Rough figures, taken from calculations and perturbed at random

A nearest-neighbor pair of sulfur replacing an oxygen atom and hafnium in place of one silicon atom in α-quartz SiO2 was studied in approximate HSE06 (remark: Hf_Si–S_O(+3) may not be converged; the host may rearrange around Hf_Si–S_O(+2)), where its (+3/+2) level measured from the valence band maximum equals 1.52 eV.

Within approximate HSE06, Ca in place of one Ga atom paired with a Ga vacancy in wurtzite GaN (remark: the host may rearrange around Ca_Ga–v_Ga(0); the host may rearrange around Ca_Ga–v_Ga(-1); Ca_Ga–v_Ga can rearrange into a lower defect) is found to have a transition level below conduction band (0/-1) of 1.4 eV.

Within approximate HSE06, N on O's site next to Si on Al's site in θ-Al2O3 is found to have a transition level above valence band (+2/+1) of 0.6 eV.

Within approximate HSE06, interstitial Ag carrying total charge +1 in Hf0.5Zr0.5O2 in hafnia's polar orthorhombic form, with Hf and Zr in alternate (001) planes is found to have a kinetic barrier to long-range diffusion (along [1 0 0]) of 1.4 eV.

Interstitial Ni [0] in C in Fd-3m (diamond-cubic) was studied in approximate r2SCAN, where its migration barrier (in all three dimensions) equals 0.3 eV.

Within approximate r2SCAN, Pd migration by the vacancy mechanism in Mo in Im-3m (bcc, on Mo's site, paired with a vacancy of Mo) is found to have a hopping barrier for long-range diffusion (in all three dimensions) of 1.94 eV.

Within approximate HSE06, Be on Ga's site in beta-Ga2O3 in C2/m is found to have a ε(+1/0) referenced to the valence band edge of 1.13 eV.

Within approximate HSE06, Si replacing a Ge atom next to a missing Ge atom in rutile GeO2 (remark: Si_Ge–v_Ge(-4) may not be converged; Si_Ge–v_Ge can rearrange into a lower defect; v_Ge(-4) may not be converged; v_Ge can rearrange into a lower defect) is found to have a binding energy for E_F pinned at the conduction band's bottom of 0.64 eV.

An empty In lattice site as a nearest neighbour of O on the P sublattice in ZB InP was studied in approximate HSE06 (remark: O_P–v_In can rearrange into a lower defect; v_In can rearrange into a lower defect), where its binding energy (positive if they attract) (O_P(+1) + v_In(-2) → O_P–v_In(-1)) equals 2 eV.

Within approximate HSE06, the Sc_Hf-Sn_Hf pair in monoclinic HfO2 in P21/c is found to have a thermodynamic charge transition level (0/-1) from the valence band of 0.44 eV.

Within approximate r2SCAN, interstitial Ca diffusion in Cu2O in Pn-3m (cuprite, charge +2) is found to have a long-range migration barrier (in all three dimensions) of 0.02 eV.

Interstitial H adjacent to a vacant La site in rhombohedral LaAlO3 was studied in approximate HSE06 (remark: the host may rearrange around v_La–H_i(0)), where its complex binding energy, v_La(-1) + H_i(+1) → v_La–H_i(0) equals 2.36 eV.

Within approximate HSE06, the 1NN complex of a single C atom replacing Si with Zn occupying one Si site in silicon is found to have an energy of the 0/-1 transition above the valence band top of 0.14 eV.

Within approximate HSE06, vacancy-mediated N_O (V_O partner), q = -1 in zircon, ZrSiO4 (remark: At the highest saddle the closed shell isn't the lowest electronic state) is found to have a migration barrier (in all three dimensions) of 4.36 eV.

F on O's site next to a vacancy of O in hexagonal La2O3 was studied in approximate HSE06, where its ε(+1/-1) above the valence band maximum equals 4.23 eV.

F_O–V_O pair in the +3 charge state in wurtzite ZnO was studied in approximate r2SCAN (remark: The guest and the vacancy have formal charges of one sign, so they may repel, and be kept together only by the definition; The lowest form's or the saddle's largest moves, in the smaller cell and then in HSE06, add up to over 0.8 Å, so HSE06's value is less sure), where its migration energy (within the (0 0 1) plane) equals 1.13 eV.

The 1NN complex of a vacancy on the O sublattice with the Mg-on-Ti substitution in anatase TiO2 was studied in approximate HSE06, where its neutral-state association energy equals 5.78 eV.

Ga on the Si sublattice immediately neighbouring Ge occupying one Si site in 4H-SiC in P63mc was studied in approximate HSE06, where its energy of the 0/-1 transition above the valence band top equals 0.22 eV.

Within approximate r2SCAN, interstitial Hf diffusion in ZnS in F-43m (zinc-blende, charge +2) is found to have a hopping barrier for long-range diffusion (in all three dimensions) of 0.87 eV.

Within approximate HSE06, Al substituting for Zr next to Al at a Zr site in monoclinic ZrO2 is found to have a binding energy (positive if they attract) (Al_Zr(-1) + Al_Zr(-1) → Al_Zr–Al_Zr(-2)) of -0.17 eV.

Within approximate HSE06, Hf on the Y sublattice immediately neighbouring a single Si atom replacing Y in cubic Y2O3 in Ia-3 is found to have a location of ε(+2/0) above the valence band edge of 3.83 eV.

Within approximate HSE06, S at a site normally held by As and substitutional Ga on the As site side by side in zinc-blende GaAs is found to have a thermodynamic 0/-1 level above the valence band of 0.45 eV.

Within approximate HSE06, P occupying one Si site with F occupying one O site as its nearest neighbour in hafnon (HfSiO4) (remark: some electrons of F_O–P_Si(-6) may be the host's own; F_O–P_Si(-6) may not be converged; the host may rearrange around F_O–P_Si(-6); the host may rearrange around F_O(-1); some electrons of P_Si(-5) may be the host's own; P_Si(-5) may not be converged) is found to have a binding energy (Fermi level at the conduction band's bottom) of 1.63 eV.

Within approximate HSE06, diffusing Cl interstitials with charge +1 in InGaAs2 in P-4m2 (ordered zinc-blende) is found to have a migration barrier (within the (0 0 1) plane) of 0.95 eV.